Rough figures, taken from calculations and perturbed at random.

The table lists the approximate r2SCAN+rVV10 with HSE06 band edges hole barrier from the lower sheet into the upper for the 2D heterostructure MoTeS/GaS (remark: this method failed a lab check: barrier for holes) as -0.40 eV.
Evaluating the hole barrier from the lower sheet into the upper for the 2D heterostructure ZrSeS/PtTeS (remark: this method failed a lab check: barrier for holes) with approximate r2SCAN+rVV10 with HSE06 band edges gives about 0.08 eV.
Method: approximate r2SCAN+rVV10 with HSE06 band edges; property: hole barrier from the lower sheet into the upper; structure: the 2D heterostructure PtO$_2$/SnSe$_2$ (remark: this method failed a lab check: barrier for holes); value: 1.58 eV.
Here the hole barrier from the lower sheet into the upper for PtTe2 on ZnPS3 (remark: this method failed a lab check: barrier for holes) is given by approximate r2SCAN+rVV10 with HSE06 band edges as -2.15 eV.
